crystal & symmetry & system & functional & result \\
\hline
DyW6Si6(10-11) surface & P6/mmm, hexagonal & - & ML-RPBE & DFT-RPBE adsorption energy E_ads of H -0.67 eV \\
WMn9Co10 & Pmmm & (001) surface & ML-RPBE & DFT-RPBE adsorption energy E_ads of H -0.54 eV \\
NaTe8Pd39 & Pm & (021) surface & ML-RPBE & DFT-RPBE adsorption energy E_ads of H -0.44 eV \\
MnCa(100) surface & P4/mmm, tetragonal & - & ML-RPBE & DFT-RPBE adsorption energy E_ads of H -0.49 eV \\
Sn4Te2WSe8 & Cm & (221) surface & an ML model of the study of adsorption in HSE06+D4 (starting from r2SCAN's structures) & ΔE_ads(CO) at the HSE06-D4 level -0.68 eV \\
Ba2SrAu(100) surface & Cmcm, orthorhombic & - & ML-RPBE & CO adsorption energy using the revised PBE functional of Hammer, Hansen and Nørskov -0.92 eV \\
Fe5Rh2Pt(110) surface & I4/mmm, tetragonal & - & ML-RPBE & CO adsorption energy using the revised PBE functional of Hammer, Hansen and Nørskov -1.42 eV \\
ScMnNi2I2Br2(10-12) surface & P321, trigonal & - & an ML model of the study of adsorption in HSE06 (starting from r2SCAN's structures) & adsorption energy E_ads of S at the HSE06 level -0.49 eV \\
YPdAl2(111) surface & P4/mmm, tetragonal & - & ML-RPBE & CO adsorption energy using the revised PBE functional of Hammer, Hansen and Nørskov -1.01 eV \\
ordered Ba0.5Ca0.5MgAu2(10-11) surface & R-3m, rhombohedral & - & ML-RPBE & OH adsorption energy using the revised PBE functional of Hammer, Hansen and Nørskov -1.34 eV \\
Mn3GaO8 & Immm & (051) surface & ML-r²SCAN & r2SCAN-calculated hydrogen adsorption energy ΔE_H -2.17 eV \\
Zr3Si4Ni6Rh17(101) surface & C2/m, monoclinic & - & ML-RPBE & DFT-RPBE adsorption energy E_ads of H -0.66 eV \\
K2CdSb2(101) surface & C2/m, monoclinic & - & ML-r²SCAN & r2SCAN-calculated hydrogen adsorption energy ΔE_H 0.20 eV \\
La3Mg2Sc3Cr16 & R3 & (11-20) surface & an ML model of the study of adsorption in HSE06 (starting from r2SCAN+rVV10's structures) & CO adsorption energy (HSE06) -2.70 eV \\
Ba2HgP2(010) surface & Ibam, orthorhombic & - & ML-r²SCAN & r2SCAN-calculated hydrogen adsorption energy ΔE_H 0.31 eV \\
ZrTi6V4Co4Os9 & F-43m & (110) surface & ML-r²SCAN & r2SCAN-calculated fluorine adsorption energy ΔE_F -2.11 eV \\
Ta2CTe2(0001) surface & P-3m1, trigonal & - & an ML model of the study of adsorption in HSE06 (starting from r2SCAN's structures) & COOH adsorption energy (HSE06) 0.60 eV \\
Na2CaSi2Ag3Sn(111) surface & F-43m, cubic & - & ML-r²SCAN & r2SCAN-calculated fluorine adsorption energy ΔE_F -2.13 eV \\
Pt4H(111) surface & Pm-3m, cubic & - & ML-r²SCAN & r2SCAN-calculated oxygen adsorption energy ΔE_O 0.84 eV \\
Ba3PO2N2H & C2/c & (010) surface & an ML model of the study of adsorption in HSE06 (starting from r2SCAN's structures) & CO adsorption energy (HSE06) -0.79 eV \\
ZnGa(110) surface & P2_13, cubic & - & ML-RPBE & DFT-RPBE adsorption energy E_ads of O 0.22 eV \\
Fe4Cu2Si3P9(111) surface & Cmmm, orthorhombic & - & ML-r²SCAN & H2O adsorption energy (r2SCAN) -0.69 eV \\
ordered CoSb0.5As0.5(111) surface & Pmma, orthorhombic & - & an ML model of the study of adsorption in HSE06 (starting from r2SCAN's structures) & adsorption energy E_ads of H at the HSE06 level -0.40 eV \\
CuMn2InCr4O16(100) surface & C2, monoclinic & - & an ML model of the study of adsorption in HSE06+D4 (starting from r2SCAN's structures) & ΔE_ads(CO) at the HSE06-D4 level -0.69 eV \\
MgHf2Se3(010) surface & Pnma, orthorhombic & - & ML-RPBE & DFT-RPBE adsorption energy E_ads of N -1.20 eV \\
BiIr2O7(010) surface & Imm2, orthorhombic & - & ML-RPBE & DFT-RPBE adsorption energy E_ads of H -1.68 eV \\
FeRhPtGa(116) surface & I-4m2, tetragonal & - & an ML model of the study of adsorption in HSE06 (starting from r2SCAN's structures) & adsorption energy E_ads of H at the HSE06 level -0.64 eV \\
BaLaIn4(001) surface & Pmma, orthorhombic & - & an ML model of the study of adsorption in HSE06+D4 (starting from r2SCAN's structures) & ΔE_ads(NH3) at the HSE06-D4 level -0.74 eV \\
HfV2Co(11-20) surface & R3m, rhombohedral & - & ML-RPBE & OH adsorption energy using the revised PBE functional of Hammer, Hansen and Nørskov -2.07 eV \\
LuIrGe & Pnma & (102) surface & ML-RPBE & DFT-RPBE adsorption energy E_ads of H -0.73 eV \\
Pb3SnBi4(110) surface & Pm-3m, cubic & - & ML-r²SCAN & r2SCAN-calculated hydrogen adsorption energy ΔE_H 0.35 eV \\
Cr15WN16 & Im-3m & (110) surface & an ML model of the study of adsorption in HSE06 (starting from r2SCAN's structures) & adsorption energy E_ads of H at the HSE06 level -0.94 eV \\